| crystal | space group | functional | result |
|---|---|---|---|
| monoclinic Li₂MgRuO₄ (lithium magnesium ruthenium oxide) | P2/m, #10 | ML-r2SCAN meta-GGA | gap to the next-higher conduction band 0.30 eV |
| Rb2BiSbF8 | P21 | ML-r2SCAN meta-GGA | E_coh 3.84 eV atom⁻¹ |